A fitted model's guesses.

crystal & space group & functional & remark & result \\
\hline
Be$_{16}$Si$_{7}$Sn$_{7}$PN$_{31}$ & Pc & ML-r2SCAN meta-GGA & - & mean κ$_{lat}$ at room temperature with no phonon–isotope scattering (r2SCAN phonon BTE) 30.7 W/m·K \\
amorphous Sn20Sb4Ag76 & - & ML-r2SCAN+rVV10 & a learned potential made the glass & gravimetric density 8.39 g/cm^3 \\